Output of a DFT surrogate.

With ML-r2SCAN, we obtain for Ba2Mg3O5 in Immm a formation energy of -2.8 eV/atom. Calculations on rhombohedral CuEr2SeS3 in #166 with ML-r2SCAN yield a formation energy of -1.7 eV/atom. With ML-r2SCAN+rVV10, we obtain for orthorhombic Sr8La7AlBiSb7 in #59 a formation energy of -1.1 eV/atom. Calculations on trigonal LiFe3O2Br6 in #164 with ML-r2SCAN+U+rVV10 yield a formation energy of -1.0 eV/atom. With ML-r2SCAN, we obtain for KBeAs in Pnma a formation energy of -0.5 eV/atom. With ML-r2SCAN, we obtain for trigonal CsHf9N12 in #157 a formation energy of -1.7 eV/atom. Calculations on rhombohedral Sr3La2Ge2S4 in #166 with ML-r2SCAN+rVV10 yield a formation energy of -2.0 eV/atom. Calculations on Ag2Mo3As9 in P-1 with ML-r2SCAN+rVV10 yield a formation energy of -0.2 eV/atom.